Surrogate-model predictions for known or invented materials (not simulated directly).

Calculations on intermetallic BaCoAl (space group Imma) with ML-r2SCAN yield an imaginary permittivity ε″ at 633 nm of 16.8.

Calculations on Y5ScTe6 (space group C2/m) with ML-r2SCAN yield an imaginary permittivity ε″ at 633 nm of 3.3.

Calculations on Y$_{10}$NiSb$_2$Pt$_3$ (space group Amm2) with ML-r2SCAN yield an imaginary permittivity ε″ at 633 nm of 13.4.

Calculations on La$_9$Sc$_3$Al$_4$Zn$_{12}$Au$_4$ (space group P4mm) with ML-r2SCAN yield an imaginary permittivity ε″ at 633 nm of 22.3.

With ML-r2SCAN, we obtain for intermetallic HfTa$_2$Co$_3$ (space group P4/mmm) an imaginary permittivity ε″ at 633 nm of 17.6.

Calculations on intermetallic Ca$_2$AgSn$_5$ (space group I$\bar{4}$2m) with ML-r2SCAN yield an imaginary permittivity ε″ at 633 nm of 20.8.

Calculations on SrCa3Hf2Zr8 (space group Imm2) with ML-r2SCAN yield an imaginary permittivity ε″ at 633 nm of 19.4.

Calculations on zirconium bismuth antimonide (Zr$_6$BiSb) (space group Pm$\bar{3}$) with ML-r2SCAN+rVV10 yield an imaginary permittivity ε″ at 633 nm of 19.6.

Calculations on intermetallic ZrCu$_3$Ga (space group P2$_1$/m) with ML-r2SCAN yield an imaginary permittivity ε″ at 633 nm of 17.2.

Calculations on Zr3RuC4 (space group Immm) with ML-r2SCAN yield an imaginary permittivity ε″ at 633 nm of 17.7.

Calculations on Al8BiDy2 (space group P4/mmm, tetragonal) with ML-r2SCAN yield an imaginary permittivity ε″ at 633 nm of 28.3.

Calculations on intermetallic Ta$_2$Au$_2$Zn$_3$ (space group R$\bar{3}$m) with ML-r2SCAN yield an imaginary permittivity ε″ at 633 nm of 21.9.

Calculations on intermetallic CoZn$_2$In (space group P2$_1$/c) with ML-r2SCAN yield an imaginary permittivity ε″ at 633 nm of 26.5.

Calculations on intermetallic Mg$_5$Ag$_4$Li (space group P4/mmm) with ML-r2SCAN yield an imaginary permittivity ε″ at 633 nm of 19.9.

With ML-r2SCAN, we obtain for ScNiRuZn (space group Pmmm) an imaginary permittivity ε″ at 633 nm of 24.8.

Calculations on intermetallic NbRhPtCu (space group I$\bar{4}$m2) with ML-r2SCAN yield an imaginary permittivity ε″ at 633 nm of 29.1.

With ML-r2SCAN, we obtain for intermetallic Sr$_3$Hg$_2$Tl (space group Cmmm) an imaginary permittivity ε″ at 633 nm of 9.1.

Calculations on intermetallic TaLa$_2$ (space group Cmmm) with ML-r2SCAN yield an imaginary permittivity ε″ at 633 nm of 24.1.

Calculations on calcium vanadium manganese arsenide (CaVMnAs$_2$) (space group I$\bar{4}$m2) with ML-r2SCAN yield an imaginary permittivity ε″ at 633 nm of 10.0.

Calculations on platinum telluride (Pt$_3$Te$_2$) (space group R32) with ML-r2SCAN yield an imaginary permittivity ε″ at 633 nm of 19.7.

With ML-r2SCAN, we obtain for magnesium tin germanide (MgSnGe) (space group Cmcm) an imaginary permittivity ε″ at 633 nm of 26.9.

Calculations on Ca$_4$Zr$_3$Nb$_2$Ga$_5$Au$_2$ (space group Pca2$_1$) with ML-r2SCAN yield an imaginary permittivity ε″ at 633 nm of 19.5.

Calculations on intermetallic BaNi$_2$Sn$_2$ (space group P4/nmm) with ML-r2SCAN yield an imaginary permittivity ε″ at 633 nm of 10.7.

Calculations on intermetallic MnZn$_4$Sc$_3$ (space group P4/mmm) with ML-r2SCAN yield an imaginary permittivity ε″ at 633 nm of 17.6.